Estimates from a network trained on simulations for materials that may not exist.

AlGe4S8 [P21/m] by ML-r²SCAN => ratio of absorption cross-section to particle volume for a small sphere suspended in water at wavelengths of 700 to 1350 nm 3.8 μm²/μm³
AuGaTe5 [Cmcm, #63] by ML-r²SCAN+rVV10 => ratio of absorption cross-section to particle volume for a small sphere suspended in water at wavelengths of 700 to 1350 nm 3.8 μm²/μm³